# Values estimated by a neural network for real and hypothetical materials

ML-r2SCAN+rVV10 with HSE06 band edges predicts that Mo(110) on In2O3(110) (bixbyite structure) has an n-type barrier height of -0.58 eV. ML-r2SCAN meta-GGA predicts that a dilute Sn solute in Rh has a ΔH_sol (elemental solute reference) of -0.70 eV. ML-r2SCAN+rVV10 predicts that C20H15BrN2OS (P-1) has an estimated E_gap of 2.59 eV. ML-r2SCAN with hybrid band edges predicts that the gallium nitride/amorphous Zr0.8Er0.2O1.9 interface (remark: a learned potential made the glass; this method failed a lab check; 4f levels left out) has an electron barrier height of 1.37 eV. ML-r2SCAN meta-GGA gives K3SrMg2Co3H18 (Cmc21) (remark: without LO-TO splitting) an ω_max(Γ) of 2047 cm^-1. ML-r2SCAN meta-GGA gives Ni and Cu on each other's sites in TiNiCu2 (I4/mmm) (charge: 0) a swap energy ΔE_swap for two nearby atoms of 0.18 eV. ML-r2SCAN meta-GGA gives the (301) surface of BaSiAs2 (I4/mcm) a surface energy γ of 0.56 J m-2. ML-r2SCAN+rVV10 with HSE06 band edges gives a Pm-on-Mg substitution (PmMg) in ordered Mg0.25Cd0.75Te (I-42m) (growth conditions giving the lowest defect formation energy) (remark: further charges may be stable) a midgap formation energy of 1.07 eV.